Machine-learning estimates, not calculations

Within ML-predicted r²SCAN+rVV10, the LuRh$_{2}$(111) (Fd-3m)/gold(100) (Fm-3m) interface is found to have an ideal work of separation of 3.5 J/m2.
Within ML-predicted r²SCAN+rVV10, the tungsten(110) (Pm-3n)/RbSmO$_{2}$(10-14) (R-3m) interface (remark: this method failed a lab check: work of separation) is found to have an ideal work of separation of 1.5 J/m2.